Estimates, from a fitted model

ML-estimated heat of formation [eV/atom]
AuSCl7 = -0.33
ErCa2I7 = -1.7
FeAg2SnGe3S7 = -0.39
Rh0.9Ir0.1Te1.63 = -0.40